Surrogate-model predictions

{"formula": "polar orthorhombic HfO2", "case": "C on Hf's site next to Li on Hf's site", "xc": "estimated HSE06", "binding energy (positive if they attract) (Fermi level at mid-gap) [eV]": 0.92}
{"formula": "alpha-Al2O3", "sg": "R-3c", "case": "single Cu interstitial adjacent to a vacancy left by a missing Al atom", "xc": "ML-predicted HSE06", "binding energy in the neutral charge state [eV]": 11.5}
{"formula": "4H-CSi", "sg": "P6₃mc, #186", "case": "complex formed by scandium on the silicon site and a vanadium interstitial defect", "xc": "ML-HSE06", "association energy (energy cost of separating the pair) for Sc_Si[-1] + vanadiumᵢ[+2] → (Sc_Si-vanadiumᵢ)[+1] [eV]": 1.6}
{"formula": "alpha-quartz SiO2", "sg": "P3221", "case": "B_Si-Cr_i complex", "xc": "ML-estimated HSE06", "complex binding energy for total charge -1 [eV]": 0.5}
{"formula": "zinc-blende GaAs", "case": "C on As's site next to P on Ga's site", "xc": "ML-predicted HSE06", "binding energy of the complex formed via C_As(-1) + P_Ga(+2) → C_As–P_Ga(+1) [eV]": 0.71}
{"formula": "wurtzite GaN", "sg": "P63mc", "case": "nearest-neighbour pair of one C atom in an interstitial position and Si occupying one Ga site", "xc": "surrogate HSE06", "binding energy of the pair in charge state +3 [eV]": -0.93}
{"formula": "Hf0.5Zr0.5O2 in hafnia's polar orthorhombic form, with Hf and Zr in alternate (001) planes", "case": "substitutional In on the Hf sublattice paired with Sc on the Hf site", "xc": "ML-predicted HSE06", "binding energy (positive if they attract) (between neutral defects) [eV]": 0.85}
{"formula": "quartz-type GeO2", "case": "Mg on Ge's site next to Si on Ge's site", "xc": "ML-estimated HSE06", "stabilization energy of the pair in Mg_Ge(+1) + Si_Ge(0) → Mg_Ge–Si_Ge(+1) [eV]": 0.58}
{"formula": "cubic In2O3", "case": "complex of interstitial carbon and an extra, interstitial oxygen atom", "xc": "ML-predicted HSE06", "binding energy (positive if they attract) (C_i(0) + O_i(0) → C_i–O_i(0)) [eV]": 2.47}
{"formula": "2H-AlN", "case": "substitutional Be on the Al sublattice paired with a Ni_i interstitial", "xc": "surrogate HSE06", "binding energy (positive if they attract) (between neutral defects) [eV]": 2.92}
{"formula": "monoclinic ZrO2", "sg": "P21/c", "case": "C occupying one Zr site immediately neighbouring a single In atom replacing Zr", "xc": "ML-HSE06", "binding energy in the neutral charge state [eV]": 0.91}
{"formula": "wurtzite ZnO", "case": "Ag_Zn-Cl_i complex", "xc": "surrogate HSE06", "neutral complex dissociation energy [eV]": 2.31}
{"formula": "diamond (C)", "case": "Cu_i defect with the As-on-C substitution as its nearest neighbour", "xc": "ML-predicted HSE06", "complex binding energy, As_C(+1) + Cu_i(+1) → As_C–Cu_i(+2) [eV]": -1.3}
{"formula": "diamond cubic Si", "sg": "Fd-3m", "case": "nearest-neighbour pair of the Pd_Si substitutional defect and a single Pd atom replacing Si", "xc": "ML-estimated HSE06", "binding energy of the pair in charge state -2 [eV]": 1.04}
{"formula": "diamond-cubic Ge", "case": "extra F atom between lattice sites directly beside B occupying one Ge site", "xc": "ML-predicted HSE06", "binding energy (positive if they attract) (between neutral defects) [eV]": 0.96}
{"formula": "h-BN", "sg": "P63/mmc", "case": "C on N's site next to interstitial Ni", "xc": "ML-HSE06", "equilibrium binding energy at mid-gap [eV]": 2.08}
{"formula": "tetragonal rutile SnO2", "case": "La on the Sn site next to Ta at a Sn site", "xc": "ML-predicted HSE06", "binding energy associated with La_Sn(+1) + Ta_Sn(+1) → La_Sn–Ta_Sn(+2) [eV]": 0.13}